Estimates for ideal, clean interfaces

compound	theory	W<sub>sep</sub> [J m⁻²]
R-3m NaRhO2(10-14) on I-42d AgGaSe2(101)	ML-r²SCAN+rVV10	1.11
tetragonal Ba<sub>2</sub>SnO<sub>4</sub> (001) on top of zinc-blende ZnTe (100)	ML-r²SCAN+rVV10	0.92
P-43m Cu3NbSe4(110) on P4/nmm TmOI(001)	ML-r²SCAN+rVV10	0.32
cubic Xe (111) on top of orthorhombic Y<sub>3</sub>TaO<sub>7</sub> (110)	ML-r²SCAN+rVV10	0.24
α-Al (100) on top of β-Mn-type Mo<sub>3</sub>Al<sub>2</sub>C (100)	ML-r²SCAN+rVV10	3.37
SiO<sub>2</sub> (001) [I-42d] on top of tetragonal Ga<sub>2</sub>AsP (001) [zincblende (100)]	ML-r²SCAN+rVV10	1.11
hexagonal ZrNi<sub>3</sub> (10-10) on top of cubic VH<sub>2</sub> (111)	ML-r²SCAN+rVV10	3.35
cubic SrMg (110) on top of cubic LaCd (100)	ML-r²SCAN+rVV10	1.27